{"compound": "junction between Al0.9375In0.0625P and In0.1875Al0.8125As0.4375P0.5625, pseudomorphic on GaAs(001)", "method": "ML-HSE06+SOC", "remark": "this method failed a lab check", "band offset CBM(In0.1875Al0.8125As0.4375P0.5625) − CBM(In0.0625Al0.9375P) [eV]": 0.28}
{"compound": "Ag16 Ni1 Zn3", "space_group": "I4/mmm", "method": "ML-r2SCAN, from the Fermi surface", "mean plasma energy ħω_p [eV]": 6.99}
{"compound": "two-layer Sb3Se4", "method": "ML-r2SCAN+rVV10", "remark": "this method failed a lab check", "work of separation W_sep [J/m^2]": 0.335}
{"compound": "a-Si-Sr-La-O-N (cation ratio Si:Sr:La = 82:12:6, N/(N+O) = 0.28)", "method": "ML-r2SCAN", "remark": "a learned potential made the glass", "predicted electronic gap counting tail states [eV]": 3.46}
{"compound": "CsK3Tl2Br6", "space_group": "C2/m", "method": "ML-r2SCAN+rVV10", "effective mass (holes) [m_e]": 4.7}
{"compound": "Nb2 Rh1 Te4", "space_group": "C2/m", "system": "(101) facet", "method": "ML-r2SCAN", "adsorption energy E_ads of H at the r2SCAN level [eV]": -0.15}
{"compound": "a-Si-B-Zr-O-N (cation ratio Si:B:Zr = 70:19:11, N/(N+O) = 0.05)", "method": "ML-r2SCAN+rVV10", "remark": "a learned potential made the glass", "Young's modulus of elasticity [GPa]": 62}
{"compound": "C5H6OSe", "space_group": "P212121", "method": "ML-r2SCAN+rVV10", "average electron effective mass [m_e]": 3.5}